Compound; Symmetry; System; Functional; Heat-capacity-weighted anharmonic phonon linewidth as a percentage of frequency
NiInV3Se8; P31m; at 300 K; ML-r2SCAN meta-GGA; 2.4
SnCa2Te4; Cmmm; at T = 300 K; ML-r²SCAN+rVV10; 1.8
PdSiSe3; C2/m; at T = 300 K; ML-r²SCAN+rVV10; 0.7
ZrLa3O6; Pnnn; at T = 300 K; ML-r²SCAN+U; 2.8
Ba3P2O6; R-3c; at T = 300 K; ML-r²SCAN+U; 5.4
K2MnF6; P63mc; at 300 K; ML-r²SCAN+U; 6.7
MgInGaS4; I-4; at 300 K; ML-r2SCAN meta-GGA; 1.0
TiAcNaO4; Pnma; at T = 300 K; ML-r2SCAN meta-GGA; 4.0